crystal & method & remark & zero-frequency dielectric constant \\
\hline
Ga$_{37}$Se$_{63}$ glass & ML-r²SCAN & a learned potential made the glass & 11.1 \\
(ZrO$_2$)$_{0.439}$(Ga$_2$O$_3$)$_{0.22}$(SiO$_2$)$_{0.341}$ glass & ML-r²SCAN & a learned potential made the glass & 11.9 \\
Si$_8$Sb$_{20}$Te$_{38}$Se$_{34}$ glass & ML-r²SCAN & a learned potential made the glass & 24.5 \\
amorphous S71Al17Ge12 oxide & ML-r²SCAN & a learned potential made the glass & 5.34 \\